Provenance: each value below was estimated by a machine-learned model emulating the named method, and none was calculated or measured. Some random noise has been added.

In the case of Mo on a host lattice site as a nearest neighbour of Ru at an interstitial site in Si, the pair stabilization energy (energy saved by combining two neutral defects into a neutral complex) from ML-estimated HSE06 is 1.8 eV.
For one Zn atom in place of a host Ge atom sitting between the Ni3Si (Cu3Au type) film and the Ge(111) surface (remark: an idealized interface), the ML-estimated r2SCAN segregation energy (minimum dopant energy over interface sites minus its energy within the semiconductor) is -0.6 eV.
Based on ML-estimated HSE06, the binding energy for the nearest-neighbour configuration of Mg on the Al sublattice and the F_i defect in θ-Al2O3 (remark: all defects neutral) is estimated at 1.3 eV.
For BaO(001) (rock salt structure) covered first with F impurities at 9.4e14 cm⁻² and then with Au(111) (remark: this method failed a lab check: a work of adhesion's change between two substrates), we find the ML-estimated r2SCAN+rVV10 impurity-modified work of separation to be 1.04 J/m².
For the Ga(010)/rutile-type MgF2(110) interface after the addition of 9.3 Al atoms per square nanometre (remark: this method failed a lab check: a work of adhesion's change between two substrates), ML-estimated r2SCAN+rVV10 gives the relaxed separation energy per unit area as 0.7 J/m².
The neutral complex binding energy that ML-estimated HSE06 assigns to Ru occupying one Be site with a single Li atom replacing Be as its nearest neighbour in BeO is 7.18 eV.
The defect-pair binding energy that ML-estimated HSE06 assigns to the defect formed when a vacancy left by a missing O atom captures a single Pt interstitial in rhombohedral LaAlO3 (remark: all defects neutral) is about 4.6 eV.
According to ML-estimated r2SCAN, the interfacial work of separation (both surfaces relaxed, impurity retained by the one that binds it more strongly) for the Ba(110)-on-rock salt-type MgO(001) interface carrying 6.6 atoms of N per square nanometre (remark: not checked against measurements) equals 0.10 J/m2.
